These calculated values have been blurred a little, so none is exact.

Applied to Sr0.5Pb0.5SnO3/KNbO3 on KNbO3(001) (remark: this method failed a lab check: barrier for electrons), approximate dielectric-dependent hybrid + SOC gives the electron barrier from the first layer into the second as about -0.79 eV.
Note that the approximate HSE06 + SOC electron barrier from the first layer into the second for the InP/GaAsSb (25% Sb) heterojunction, coherently strained to (001)-oriented InP is -0.2 eV.
The electron barrier from the first layer into the second obtained with approximate HSE06 + SOC for In0.25Al0.75As0.1875P0.8125/AlAs0.75P0.0625Sb0.1875 on GaAs(001) is 0.11 eV.
The approximate HSE06 + SOC number for the electron barrier from the first layer into the second of the InAsP (6.25% P)/InGaAs (12.5% In) heterojunction, coherently strained to (001)-oriented InP is 0.42 eV.
Entry for Zn0.5Cd0.5S0.6875Se0.3125/Zn0.125Cd0.0625Mg0.8125S on GaAs(001): approximate HSE06 + SOC electron barrier from the first layer into the second = 1.03 eV.
For a system consisting of KTaO3/LaAl0.5In0.5O3 on SrTiO3(001) (remark: this method failed a lab check: barrier for electrons), the approximate dielectric-dependent hybrid + SOC electron barrier from the first layer into the second is 2.62 eV.
As for the InGaAs (18.75% In)/InGaAs (37.5% In) heterojunction, coherently strained to (001)-oriented In₀.₃₇₅Ga₀.₆₂₅As, the electron barrier from the first layer into the second with approximate HSE06 + SOC comes out at about 0.17 eV.
Our approximate dielectric-dependent hybrid + SOC estimate of the electron barrier from the first layer into the second for the KTaO₃/LaSc₀.₇₅In₀.₂₅O₃ heterojunction, coherently strained to (001)-oriented KTaO₃ (remark: this method failed a lab check: barrier for electrons) is about 2.9 eV.
Going by approximate HSE06 + SOC, the electron barrier from the first layer into the second for the AlAs/InGaP (56.25% In) heterojunction, coherently strained to (110)-oriented GaAs should be -0.03 eV.
Method: approximate HSE06 + SOC; property: electron barrier from the first layer into the second; structure: the Hg₀.₅Mg₀.₅S₀.₅Se₀.₅/Cd₀.₁₂₅Mg₀.₈₇₅S₀.₈₁₂₅Te₀.₁₈₇₅ heterojunction, coherently strained to (001)-oriented InP; value: 1.48 eV.
